compound	space group	method	E<sub>f</sub> [eV atom⁻¹]
ThPaCI3	Cmc21	ML-r2SCAN	-1.1